{"formula": "Ba3Fe2O6", "sg": "P21/c", "xc": "ML-r²SCAN", "hole effective mass m_h* [m_0]": 11.5}
{"formula": "Ba2CuNi2HF11", "sg": "P-42m", "xc": "ML-r2SCAN+U", "hole effective mass m_h* [m_0]": 10.4}
{"formula": "Sc2Mg2SrP4", "sg": "R-3c", "xc": "an ML model of a calculation of effective masses (r2SCAN on HSE06's structure, without spin-orbit coupling)", "⟨m_h*⟩ [m_0]": 0.44}
{"formula": "K2GeTe3", "sg": "C2/m", "xc": "ML-r²SCAN", "hole effective mass m_h* [m_0]": 1.13}
{"formula": "CoCuBi2O6", "sg": "I4/m", "xc": "ML-r2SCAN+U", "hole effective mass m_h* [m_0]": 1.90}
{"formula": "CrHfBaN4", "sg": "P-1", "xc": "ML-r²SCAN", "hole effective mass m_h* [m_0]": 2.08}
{"formula": "PdCd7Rb16Si8S32", "sg": "P1", "xc": "ML-r2SCAN, without spin-orbit coupling, averaged at 300 K, over all directions", "⟨m_h*⟩ [m_0]": 14.4}
{"formula": "AlNiNa2F7 weberite", "xc": "ML-r2SCAN+U", "hole effective mass m_h* [m_0]": 7.2}
{"formula": "(NH4)2CaCl5·H2O", "sg": "Pnma", "xc": "ML-r2SCAN+U+rVV10", "hole effective mass m_h* [m_0]": 5.6}
{"formula": "Sb2O3", "sg": "P1", "xc": "ML-r²SCAN", "hole effective mass m_h* [m_0]": 1.99}
{"formula": "K2(NO3)Cl", "sg": "Pnma", "xc": "ML-r²SCAN", "hole effective mass m_h* [m_0]": 7.4}
{"formula": "Al8O7Cl8", "sg": "Cmm2", "xc": "ML-r²SCAN", "hole effective mass m_h* [m_0]": 5.9}
{"formula": "InScMnTe3", "sg": "P21/m", "xc": "ML-r2SCAN+rVV10", "hole effective mass m_h* [m_0]": 0.58}
{"formula": "Mn2PbF6", "sg": "P42/mnm", "xc": "ML-r2SCAN+U", "hole effective mass m_h* [m_0]": 6.3}
{"formula": "C12H10ClFN2O2", "sg": "P-1", "xc": "ML-r2SCAN+rVV10", "hole effective mass m_h* [m_0]": 9.1}
{"formula": "GaAlSe3", "sg": "P21212", "xc": "ML-r2SCAN+rVV10", "hole effective mass m_h* [m_0]": 1.45}
{"formula": "AlCoB2O6", "sg": "C2/c", "xc": "ML-r2SCAN+U", "hole effective mass m_h* [m_0]": 3.8}
{"formula": "In2ZnRbP3", "sg": "P42/mmc", "xc": "ML-HSE06 with spin-orbit coupling where it matters, averaged at 300 K, over all directions", "average effective mass of holes with the HSE06 hybrid functional [m_0]": 0.56}
{"formula": "Nb10Cd22O47", "sg": "P1", "xc": "ML-r²SCAN", "hole effective mass m_h* [m_0]": 7.6}
{"formula": "CoBaRbH6", "sg": "F-43m", "xc": "ML-r²SCAN", "hole effective mass m_h* [m_0]": 48}
{"formula": "C6H4ClIO", "sg": "P21/c", "xc": "ML-r2SCAN+rVV10", "hole effective mass m_h* [m_0]": 4.7}
{"formula": "SnIn2Se4", "sg": "Fddd", "xc": "ML-r2SCAN, averaged at 300 K, over all directions", "⟨m_h*⟩ [m_0]": 0.77}
{"formula": "C13H10AgN2O6", "sg": "P-1", "xc": "ML-r2SCAN+rVV10", "hole effective mass m_h* [m_0]": 12.0}
{"formula": "In2UI2Cl4", "sg": "C2/m", "xc": "ML-r2SCAN+U", "hole effective mass m_h* [m_0]": 5.4}
{"formula": "C7H8N2O3", "sg": "Pnma", "xc": "ML-r2SCAN+rVV10", "hole effective mass m_h* [m_0]": 6.3}
{"formula": "SnFeRu2O6", "sg": "C2/c", "xc": "ML-r2SCAN+U", "hole effective mass m_h* [m_0]": 5.3}
{"formula": "TiGe3O8", "sg": "R3m", "xc": "ML-r²SCAN", "hole effective mass m_h* [m_0]": 2.37}
{"formula": "Co5NiMgO12", "sg": "P1", "xc": "ML-r2SCAN+U", "hole effective mass m_h* [m_0]": 5.6}
{"formula": "Ti6InBi7O24", "sg": "P1", "xc": "ML-r²SCAN", "hole effective mass m_h* [m_0]": 4.4}
{"formula": "C22H14Cl2F4N6O2Mn", "sg": "C2", "xc": "ML-r2SCAN+rVV10", "hole effective mass m_h* [m_0]": 26.0}
{"formula": "Np4Li3Na9S16", "sg": "P-421c", "xc": "ML-r²SCAN", "hole effective mass m_h* [m_0]": 6.4}
{"formula": "C4H8Br2N4", "sg": "P21/c", "xc": "ML-r2SCAN+rVV10", "hole effective mass m_h* [m_0]": 4.9}